Surrogate-model predictions for possibly hypothetical materials

ML-DFT-r2SCAN gives CsRb2In6 in No. 123 a shear modulus μ of 8.1 GPa.
ML-DFT-r2SCAN predicts that Ta3As2 in No. 65 has an incompressibility of 181 GPa.
ML-DFT-r2SCAN predicts that Ti2Ni2Rh2InAs in P-4m2 has a shear modulus μ of 36.0 GPa.
ML-r²SCAN+U predicts that the (211) surface plane of Zn2Zr3O8 in No. 46 has a surface formation energy of 1.19 J m-2.
ML-DFT-HSE06 gives Rb2TiSe3 in Cmcm an optical dielectric constant of 5.03.
ML-r²SCAN with HSE06 band edges predicts that a substitutional chlorine impurity at the sulfur site in MgMo3S4 in No. 2 (under the most favorable growth conditions for the defect) (remark: further charges may be stable) has an E_form (EF at midgap) of 1.14 eV.
ML-DFT-r2SCAN gives LaYNi4Si4 in No. 123 an incompressibility of 133 GPa.
ML-r²SCAN+U predicts that K2LaMo3As4O19 in No. 4 has an incompressibility of 53 GPa.